Calculated results with some random noise added

| Compound | Space group | Case | Method | Remark | Result |
|---|---|---|---|---|---|
| monoclinic HfO2 | - | V_O-F_O associate | approximate hybrid DFT (HSE06) | at or just beyond a band edge in HSE06 | (2−/3−) triple acceptor level above the valence band 5.61 eV |
| corundum (Al2O3) | - | F_O-Cl_O associate | approximate hybrid DFT (HSE06) | - | E_b (Cl_O^• + F_O^• -> (Cl_O–F_O)^••, > 0 is attractive) -0.37 eV |
| anatase (TiO2) | - | N_O-N_O associate | approximate hybrid DFT (HSE06) | a level of N_O–N_O may be missing | E_b (neutral pair from neutral constituents, > 0 is attractive) 1.49 eV |
| Si | - | S_Si-Ga_Si associate | approximate hybrid DFT (HSE06) | - | E_b (neutral pair from neutral constituents, > 0 is attractive) 2.22 eV |
| m-ZrO2 | - | V_O-Y_Zr associate | approximate hybrid DFT (HSE06) | - | E_b (Y_Zr′ + V_O^× -> (Y_Zr–V_O)′, > 0 is attractive) -0.1 eV |
| beta-Ga2O3 | C2/m, no. 12 | Ge_Ga-C_O associate | approximate hybrid DFT (HSE06) | the host may rearrange around C_O–Ge_Ga(+7); C_O–Ge_Ga(+7) may not be converged; C_O(+5) may not be converged | E_b (C_O^••••• + Ge_Ga^• + h⁺ -> (C_O–Ge_Ga)^•••••••, > 0 is attractive) -0.67 eV |
| zinc-blende SiGe | F-43m | B on Si's site next to Ga on Si's site, an ordered alloy | approximate hybrid DFT (HSE06) | B_Si–Ga_Si(-2) can rearrange into a lower defect; B_Si(-1) can rearrange into a lower defect | E_b (n-type limit, E_F = E_c, > 0 is attractive) -0.36 eV |
| 2H-WS2 | P63/mmc, no. 194 | V_S-Cl_S associate | approximate hybrid DFT (HSE06) | - | E_b (neutral pair from neutral constituents, > 0 is attractive) 0.66 eV |
| LaAlO3 | R-3c | In migration by the interstitial mechanism, rhombohedral, charge +3 | approximate hybrid DFT (HSE06) | The lowest form distorts the whole of the smaller supercell, so paths through it had only the larger one's lighter search | ΔE_m for 3D migration 1.54 eV |
| CdTe | - | V_Cd-Ag_Cd associate | approximate hybrid DFT (HSE06) | Ag_Cd–v_Cd can rearrange into a lower defect | E_b (Ag_Cd^× + V_Cd^× -> (Ag_Cd–V_Cd)^×, > 0 is attractive) 0.34 eV |
| ZrHfO4 | Pc, no. 7 | Sr_Hf-F_O associate, ordered alloy structure | approximate hybrid DFT (HSE06) | the host may rearrange around F_O–Sr_Hf(+2); the host may rearrange around Sr_Hf(+1) | E_b (F_O^• + Sr_Hf^• -> (F_O–Sr_Hf)^••, > 0 is attractive) 0.06 eV |
| AlN | - | O_N-Hf_Al associate | approximate hybrid DFT (HSE06) | - | E_b (Hf_Al′ + O_N′ -> (Hf_Al–O_N)′′, > 0 is attractive) 1.58 eV |
| bulk 2H-WSe2 | - | interstitial Mo diffusion, 2+ charge state, unpaired electrons: 4 | approximate DFT (r2SCAN) | r2SCAN's barrier changed by -0.13 eV from the smaller supercell to the larger, so it may not be converged in the cell's size | migration energy in the (0 0 1) plane 0.95 eV |
| C | Fd-3m | Ge on C's site next to O on C's site | approximate hybrid DFT (HSE06) | - | E_b (Ge_C^× + O_C′ -> (Ge_C–O_C)′, > 0 is attractive) 2.58 eV |
| tetragonal SnO | - | interstitial Si diffusion, 2+ charge state | approximate DFT (r2SCAN) | r2SCAN's barrier changed by +0.76 eV from the smaller supercell to the larger, so it may not be converged in the cell's size; The r2SCAN search in 216 sites also met a path whose top is at only about 1.3 eV | migration energy in the (0 0 1) plane 1.43 eV |
| sinoite (Si2N2O) | - | Al_Si | approximate hybrid DFT (HSE06) | - | (+/0) donor level below the conduction band 6.54 eV |
| cubic Sc2O3 | Ia-3, no. 206 | Mg_Sc-F_O associate | approximate hybrid DFT (HSE06) | - | (+/0) donor level above the valence band 0.72 eV |
| 4H-SiC | - | C_i-P_Si associate | approximate hybrid DFT (HSE06) | - | (+/0) donor level above the valence band 1.6 eV |
| CuAu-I ordered GaInAs2 | P-4m2, no. 115 | V_Ga-Sn_In associate, ordered alloy structure | approximate hybrid DFT (HSE06) | Sn_In–v_Ga can rearrange into a lower defect; v_Ga can rearrange into a lower defect | E_b (Sn_In^• + V_Ga′′′ -> (Sn_In–V_Ga)′′, > 0 is attractive) 0.74 eV |
| InP | - | Cd_In-Be_In associate | approximate hybrid DFT (HSE06) | the host may rearrange around Be_In–Cd_In(0) | E_b (Be_In′ + Cd_In′ + 2 h⁺ -> (Be_In–Cd_In)^×, > 0 is attractive) 0.85 eV |
| rock-salt TiC | - | vacancy-mediated In diffusion on the Ti sublattice | approximate DFT (r2SCAN) | The search reached its limit of time before it had tried every likely hop, so a lower path is likelier than usual; The C atoms round a vacancy of Ti can bond to each other in many ways, of which a search meets only some | ΔE_m for 3D migration 5.84 eV |
| alpha-quartz SiO2 | - | C_Si-Al_Si associate | approximate hybrid DFT (HSE06) | - | E_b (neutral pair from neutral constituents, > 0 is attractive) 1.92 eV |
| ZnGaInO4 | P2/m, no. 10 | H_i-Hf_In associate, ordered alloy structure | approximate hybrid DFT (HSE06) | - | E_b (E_F = E_v + E_g/2, > 0 is attractive) 0.12 eV |
| GaN | - | V_Ga-Fe_Ga associate | approximate hybrid DFT (HSE06) | - | (−/2−) double acceptor level above the valence band 1.76 eV |